Crystal, Functional, Remark, W_sep (unrelaxed) [J m-2]
crystalline VWN2/a-Al2O3 gate stack, ML-r2SCAN, a learned potential made the glass, 1.59
TiSi/a-HfSiO4 gate stack, ML-r2SCAN, a learned potential made the glass, 1.49